Estimates, from a fitted model

Columns: ML-estimated elastic stiffness constant C33 [GPa]; ML-estimated thermal conductivity [W m⁻¹ K⁻¹]; ML-estimated bulk modulus [GPa]
DyB2Co2C, 320 23.8 188
C2Re, 1000 130 401
Mg0.0105Zn0.0245Zr0.035Al0.93N, 340 17.4 196
HoIr0.5Ni1.5B2C, 300 17.9 203
Sn7Bi4Te13, 48 0.64 34.8
As2S, 40 2.94 13.3
Mg0.0538Ca0.0022Hf0.056Al0.888N, 330 10.8 192
Te0.8W0.2O2, 110 1.73 50